Values estimated by a neural network for known or invented materials (not calculations)

P21/c MoO2(100) on P-3m1 HfS2(0001) by ML-r2SCAN+rVV10 with HSE06 band edges (remark: this method failed a lab check) -> barrier height Φ_Bn 0.2 eV
orthorhombic Pd₇Se₄ (100)/tetragonal tin monoxide (001) interface by ML-r2SCAN+rVV10 with HSE06 band edges (remark: this method failed a lab check) -> barrier height Φ_Bn 0.0 eV
orthorhombic TaNi₃ (010)/tetragonal copper gallium telluride (110) interface by ML-r2SCAN+rVV10 with HSE06 band edges (remark: this method failed a lab check) -> barrier height Φ_Bn 0.7 eV
Fd-3m LuRh2(100) on R-3 BiI3(0001) by ML-r2SCAN+rVV10 with HSE06 band edges (remark: this method failed a lab check) -> barrier height Φ_Bn 0.2 eV
cubic LaPd₃ (111)/hexagonal Al₅C₃N (0001) interface by ML-r2SCAN+rVV10 with HSE06 band edges (remark: this method failed a lab check) -> barrier height Φ_Bn 0.8 eV
cubic MgPd (110)/rhombohedral Ga₃PO₇ (112̄0) interface by ML-r2SCAN+rVV10 with HSE06 band edges (remark: this method failed a lab check) -> barrier height Φ_Bn 1.3 eV
orthorhombic chromium monoboride (010)/cubic silicon (111) interface by ML-r2SCAN+rVV10 with HSE06 band edges (remark: this method failed a lab check) -> barrier height Φ_Bn 0.5 eV
face-centered cubic silver (100)/orthorhombic cadmium diphosphide (100) interface by ML-r2SCAN+rVV10 with HSE06 band edges (remark: this method failed a lab check) -> barrier height Φ_Bn 1.1 eV
face-centered cubic gold (100)/orthorhombic perovskite barium titanate (010) interface by ML-r2SCAN+rVV10 with HSE06 band edges (remark: this method failed a lab check) -> barrier height Φ_Bn 0.6 eV
tetragonal zirconium monosulfide (001)/tetragonal CsAgO (100) interface by ML-r2SCAN+rVV10 with HSE06 band edges (remark: this method failed a lab check) -> barrier height Φ_Bn 0.7 eV
Pm-3m TiTc(110) on F-43m YNiBi(110) by ML-r2SCAN+rVV10 with HSE06 band edges (remark: this method failed a lab check) -> barrier height Φ_Bn 0.1 eV
β-MoTe₂ (001)/cubic YNiBi (110) interface by ML-r2SCAN+rVV10 with HSE06 band edges (remark: this method failed a lab check) -> barrier height Φ_Bn 0.2 eV
cubic ScPt₃ (100)/stannite-type Cu₂CdGeTe₄ (001) interface by ML-r2SCAN+rVV10 with HSE06 band edges (remark: this method failed a lab check) -> barrier height Φ_Bn 0.3 eV
orthorhombic dinickel silicide (001)/hexagonal beryllium oxide (0001)A interface by ML-r2SCAN+rVV10 with HSE06 band edges (remark: this method failed a lab check) -> barrier height Φ_Bn 5.0 eV
hexagonal ruthenium (0001)/orthorhombic BaSiN₂ (010) interface by ML-r2SCAN+rVV10 with HSE06 band edges (remark: this method failed a lab check) -> barrier height Φ_Bn 3.8 eV
P6/mmm AlB2(10-11) on R3m Ga3PO7(11-20) by ML-r2SCAN+rVV10 with HSE06 band edges (remark: this method failed a lab check) -> barrier height Φ_Bn 1.1 eV
hexagonal molybdenum phosphide (101̄0)/trigonal tellurium (101̄0) interface by ML-r2SCAN+rVV10 with HSE06 band edges (remark: this method failed a lab check) -> barrier height Φ_Bn 0.4 eV
monoclinic niobium diarsenide (001)/B1 magnesium oxide (100) interface by ML-r2SCAN+rVV10 with HSE06 band edges (remark: this method failed a lab check) -> barrier height Φ_Bn 2.6 eV
hexagonal Zr₅Si₃ (101̄0)/cuprite cuprous oxide (111) interface by ML-r2SCAN+rVV10 with HSE06 band edges (remark: this method failed a lab check) -> barrier height Φ_Bn 0.6 eV
Im-3m Mo(110) on P-1 Te3SeO8(001) by ML-r2SCAN+rVV10 with HSE06 band edges (remark: this method failed a lab check) -> barrier height Φ_Bn 1.7 eV
cubic LaPd₃ (100)/monoclinic zirconium triselenide (001) interface by ML-r2SCAN+rVV10 with HSE06 band edges (remark: this method failed a lab check) -> barrier height Φ_Bn 0.2 eV
tetragonal hafnium dihydride (101)/cubic calcium fluoride (111) interface by ML-r2SCAN+rVV10 with HSE06 band edges (remark: this method failed a lab check) -> barrier height Φ_Bn 2.4 eV
α-Co₂Si (001)/cubic tin telluride (110) interface by ML-r2SCAN+rVV10 with HSE06 band edges (remark: this method failed a lab check) -> barrier height Φ_Bn 0.3 eV
delafossite PtCoO₂ (0001)/hexagonal CaAgP (101̄0) interface by ML-r2SCAN+rVV10 with HSE06 band edges (remark: this method failed a lab check) -> barrier height Φ_Bn 0.1 eV
B2 SmRh (100)/cubic strontium sulfide (100) interface by ML-r2SCAN+rVV10 with HSE06 band edges (remark: this method failed a lab check; 4f levels left out) -> barrier height Φ_Bn 0.8 eV
P63/mmc V2AlC(0001) on P63mc CdS(0001)A by ML-r2SCAN+rVV10 with HSE06 band edges (remark: this method failed a lab check) -> barrier height Φ_Bn 0.3 eV
cubic iron (100)/orthorhombic Sr₃P₄ (010) interface by ML-r2SCAN+rVV10 with HSE06 band edges (remark: this method failed a lab check) -> barrier height Φ_Bn 0.6 eV
Pa-3 CuS2(110) on P-421m AgYTe2(001) by ML-r2SCAN+rVV10 with HSE06 band edges (remark: this method failed a lab check) -> barrier height Φ_Bn 1.2 eV
monoclinic CuAl (101̄)/t-HfO₂ (001) interface by ML-r2SCAN+rVV10 with HSE06 band edges (remark: this method failed a lab check) -> barrier height Φ_Bn 1.2 eV
orthorhombic copper diselenide (010)/orthorhombic disilicon dinitride oxide (110) interface by ML-r2SCAN+rVV10 with HSE06 band edges (remark: this method failed a lab check) -> barrier height Φ_Bn 4.7 eV
cubic nickel monoaluminide (110)/rhombohedral La₄Ti₃O₁₂ (011̄2) interface by ML-r2SCAN+rVV10 with HSE06 band edges (remark: this method failed a lab check) -> barrier height Φ_Bn 1.0 eV
Fm-3m NiSi2(110) on Fd-3m C(111) by ML-r2SCAN+rVV10 with HSE06 band edges (remark: this method failed a lab check) -> barrier height Φ_Bn 4.4 eV